Predictions of a model fitted to DFT for materials that may not exist

non-crystalline La-Fe-P (32 at.% Fe and 25 at.% P, balance La) | ML-r²SCAN (remark: a learned potential made the glass) | gravimetric density: 6.09 g/cc
amorphous Ga56In36Si8 oxide | ML-r2SCAN+rVV10 (remark: a learned potential made the glass) | gravimetric density: 5.63 g/cc
Te-Sb-Se-Ge glass (19 at.% Sb, 9 at.% Se and 5 at.% Ge, balance Te) | ML-r2SCAN+rVV10 (remark: a learned potential made the glass) | gravimetric density: 5.69 g/cc
non-crystalline Zr-Si-Al (37 at.% Si and 25 at.% Al, balance Zr) | ML-r²SCAN (remark: a learned potential made the glass) | gravimetric density: 4.86 g/cc
Hf-Se-Ge-Sb glass (30 at.% Se, 25 at.% Ge and 5 at.% Sb, balance Hf) | ML-r2SCAN+rVV10 (remark: a learned potential made the glass) | gravimetric density: 9.28 g/cc
amorphous Zn74As15Sn6Ga5 oxide | ML-r2SCAN+rVV10 (remark: a learned potential made the glass) | gravimetric density: 5.44 g/cc
non-crystalline Co-Ta-Bi (24 at.% Ta and 5 at.% Bi, balance Co) | ML-r²SCAN (remark: a learned potential made the glass) | gravimetric density: 11.92 g/cc
amorphous Si6Se81S13 | ML-r2SCAN+rVV10 (remark: a learned potential made the glass) | gravimetric density: 3.78 g/cc
lanthanum zirconium tungsten oxide glass (Zr/(La+Zr+W) = 0.38, W/(La+Zr+W) = 0.09) | ML-r2SCAN+rVV10 (remark: a learned potential made the glass) | gravimetric density: 6.08 g/cc
Te-Se-As-Si glass (27 at.% Se, 20 at.% As and 10 at.% Si, balance Te) | ML-r2SCAN+rVV10 (remark: a learned potential made the glass) | gravimetric density: 4.75 g/cc
Sb-Se-Te glass (32 at.% Se and 23 at.% Te, balance Sb) | ML-r2SCAN+rVV10 (remark: a learned potential made the glass) | gravimetric density: 5.58 g/cc
B-Te-Se-Si glass (23 at.% Te, 18 at.% Se and 10 at.% Si, balance B) | ML-r2SCAN+rVV10 (remark: a learned potential made the glass) | gravimetric density: 4.33 g/cc